ML estimates for possibly hypothetical materials (not first-principles results):

Pd2Tl7 in P-3m1, trigonal, (10-11) face by ML-r²SCAN -> vacuum work function 3.7 eV
Hf3P2 in Pnma, (201) surface by ML-r2SCAN+rVV10 -> vacuum work function 3.8 eV
ZrRu2Zn in P4/mmm, tetragonal, (110) face by ML-r²SCAN -> vacuum work function 4.3 eV
Nb6PdSn in Cmmm, orthorhombic, (130) face by ML-r²SCAN -> vacuum work function 4.1 eV